ML-r²SCAN shifted to the HSE06 gap gives orthorhombic Dy2SnO5 (Pnma, #62) (remark: 4f levels left out) a predicted optical absorption onset relative to Eg of 0.256 eV.
ML-r²SCAN+rVV10 shifted to the HSE06 gap gives triclinic H4Se3SF12 (P1, #1) a predicted optical absorption onset relative to Eg of 0.052 eV.
ML-r²SCAN+U shifted to the HSE06 gap gives triclinic Ra7V6O19 (P-1, #2) a predicted optical absorption onset relative to Eg of 0.069 eV.
ML-r²SCAN shifted to the HSE06 gap predicts that triclinic InGa2Si3O6 (P1, #1) has a predicted optical absorption onset relative to Eg of 0.356 eV.
ML-r²SCAN shifted to the HSE06 gap predicts that rhombohedral Pb4MgF10 (R-3m, #166) has a predicted optical absorption onset relative to Eg of 0.136 eV.
ML-r²SCAN+U shifted to the HSE06 gap gives triclinic CoN2Te2O10 (P-1, #2) a predicted optical absorption onset relative to Eg of 0.184 eV.
ML-r²SCAN+U shifted to the HSE06 gap predicts that FrSr2CrF8 (P21/c) has a predicted optical absorption onset relative to Eg of 1.143 eV.
ML-r²SCAN shifted to the HSE06 gap gives BaSb2O3(VO4)2 (R-3m) a predicted optical absorption onset relative to Eg of 0.330 eV.
ML-r²SCAN+rVV10 shifted to the HSE06 gap predicts that K2ZrSO4 (P-1) has a predicted optical absorption onset relative to Eg of 0.194 eV.
ML-r²SCAN+U shifted to the HSE06 gap predicts that tetragonal Ca5Hf3O12 (I41/a, #88) has a predicted optical absorption onset relative to Eg of 0.115 eV.
ML-r²SCAN shifted to the HSE06 gap + spin-orbit coupling predicts that monoclinic K6TaIn3Sb2O18 (Cm, #8) has a predicted optical absorption onset relative to Eg of 0.360 eV.
ML-r²SCAN shifted to the HSE06 gap predicts that triclinic K2(NO2)(NO3) (P-1, #2) has a predicted optical absorption onset relative to Eg of 0.142 eV.
ML-r²SCAN shifted to the HSE06 gap gives rhombohedral Ta2Be7In4P2O19 (R-3m, #166) a predicted optical absorption onset relative to Eg of 0.151 eV.
ML-r²SCAN+rVV10 shifted to the HSE06 gap gives Tl3Y2InS6 (C2/m) a predicted optical absorption onset relative to Eg of 1.109 eV.
ML-r²SCAN+rVV10 shifted to the HSE06 gap gives monoclinic LiThFCl4 (C2/m, #12) a predicted optical absorption onset relative to Eg of 0.252 eV.
ML-r²SCAN+U shifted to the HSE06 gap gives V5O8 (C2) a predicted optical absorption onset relative to Eg of 0.081 eV.